Surrogate-model predictions

1. diamond cubic Si (space group Fd-3m), Ge on Si's site next to Na on Si's site: ML-HSE06 pair binding energy at total charge -1 0.22 eV
2. monoclinic HfO2 (space group P21/c), Cr at an interstitial site in the first coordination shell of substitutional W on the Hf site: estimated HSE06 (remark: shallow levels aren't counted) transition level below conduction band (+3/+2) 3.23 eV
3. 4H-SiC, substitutional Nb on the C sublattice beside N in place of one C atom: ML-estimated HSE06 stabilization energy of the pair in N_C(+1) + Nb_C(0) → N_C–Nb_C(+1) 0.36 eV
4. α-Al2O3 (space group R-3c), one Y atom in place of a host Al atom in the first coordination shell of the Li-on-Al substitution: estimated HSE06 neutral-state association energy 0.74 eV